Estimated by a model fitted to DFT

With ML-predicted HSE06, we obtain for Ca on the Sn site paired with Na on the Sn site in rutile SnO2 (space group P42/mnm) a Fermi-level-dependent binding energy at mid-gap of 0.99 eV.
With ML-predicted HSE06, we obtain for a nearest-neighbor pair of the scandium vacancy and a scandium vacancy in cubic Sc2O3 (space group Ia-3) a pair binding energy at total charge -3 of 1.05 eV.
Calculations on a complex of an extra Mn atom between lattice sites and Be substituting for Ga at nearest-neighbour separation in β-Ga2O3 with ML-HSE06 yield an energy lowering upon pairing, Be_Ga(-1) + Mn_i(+1) → Be_Ga–Mn_i(0) of 1.08 eV.
Calculations on a vacancy left by a missing Zr atom next to Cd substituting for Zr in HfZrO4 (space group Pc) (an ordered alloy) with ML-HSE06 yield a stabilization energy of the pair in Cd_Zr(0) + v_Zr(0) → Cd_Zr–v_Zr(0) of 1.23 eV.
Calculations on Ag on B's site next to K on B's site in zinc-blende BN with ML-predicted HSE06 yield a charge-conserving binding energy for Ag_B(-2) + K_B(-2) → Ag_B–K_B(-4) of -1.28 eV.
Calculations on S on the O sublattice paired with Ga occupying one Al site at nearest-neighbour distance in α-Al2O3 (space group R-3c) with surrogate HSE06 yield an equilibrium binding energy at the valence band's top of 0.3 eV.
Calculations on Zr migration by the interstitial mechanism in TiO2 (space group P42/mnm) (rutile, charge +2) with surrogate r2SCAN yield a hopping barrier for long-range diffusion of 1.6 eV.
Calculations on the first-neighbour pair formed by P at a site normally held by O and a single Si atom replacing Hf in monoclinic HfO2 with ML-HSE06 (remark: shallow levels aren't counted) yield a ε(-1/-3) measured down from the conduction band edge of 0.13 eV.
Calculations on a Ga_Al substitution next to a H atom at an interstitial site in wurtzite AlN with ML-estimated HSE06 yield a binding energy when E_F lies at mid-gap of 0.16 eV.
With estimated r2SCAN, we obtain for the -2 state of C in interstitial configuration in SiO2 (space group P3221) (α-quartz) a hopping barrier for long-range diffusion of 2.08 eV.
With ML-estimated HSE06, we obtain for a nearest-neighbor pair of interstitial iron and a vacancy on the zirconium site in monoclinic ZrO2 (space group P21/c) (remark: shallow levels aren't counted) a (0/-1) level measured from the valence band maximum of 1.82 eV.
Calculations on Ag substituting for Si adjacent to interstitial O in β-Si3N4 with ML-HSE06 yield a binding energy for all-neutral constituents of 1.03 eV.
With ML-predicted HSE06, we obtain for interstitial Sn diffusion in ZnSe (space group F-43m) (zinc-blende, charge +2) a migration barrier of 1.02 eV.
With ML-predicted HSE06, we obtain for a nearest-neighbor pair of a missing Sn atom and Li at a Sn site in α-SnO (space group P4/nmm) a binding energy (Fermi level at the valence band's top) of 0.29 eV.
Calculations on Mg on La's site next to a vacancy of La in hexagonal La2O3 (space group P-3m1) with ML-predicted HSE06 (remark: shallow levels aren't counted) yield a transition level below conduction band (-2/-4) of 3.48 eV.
With ML-estimated HSE06, we obtain for a nearest-neighbor pair of a Na atom at an interstitial site and a Na_In substitution in InGaZnO4 (space group P2/m) (an ordered alloy) an equilibrium binding energy at the conduction band's bottom of 1.17 eV.
Calculations on W at a site normally held by Cd immediately neighbouring the La-on-Cd substitution in zinc-blende CdTe (space group F-43m) with surrogate HSE06 yield a binding energy (positive if they attract) (Fermi level at mid-gap) of -0.06 eV.
Calculations on the Ru_Si–V_Si complex in C54 TiSi2 with ML-r2SCAN yield a migration energy of 1.48 eV.
With surrogate HSE06, we obtain for the first-neighbour pair formed by the Se_O substitutional defect and a single Cd atom replacing Si in Si2N2O (space group Cmc21) a binding energy (positive if they attract) (Cd_Si(-2) + Se_O(0) → Cd_Si–Se_O(-2)) of 0.37 eV.
With surrogate r2SCAN, we obtain for P interstitial in charge state +1 in SiC (space group P63mc) (4H) an energy barrier for diffusion (excluding formation) of 1.59 eV.
Calculations on As on C's site next to interstitial K in diamond with surrogate HSE06 yield a binding energy (attraction positive) for As_C(0) + K_i(+1) + e⁻ → As_C–K_i(0) of 1.38 eV.
Calculations on Mg on the Zn site paired with Ta substituting for Zn in cubic ZnTe with surrogate HSE06 yield a E_B (neutral) of 0.09 eV.
Calculations on Hf migration by the interstitial mechanism in YF3 (space group Pnma) (orthorhombic, charge +2) with ML-r2SCAN yield a migration energy of 1.79 eV.
With ML-predicted HSE06, we obtain for titanium in place of one gallium atom paired with interstitial fluorine in wurtzite GaN (space group P63mc) a complex binding energy, Ti_Ga(+1) + F_i(0) → Ti_Ga–F_i(+1) of 0.54 eV.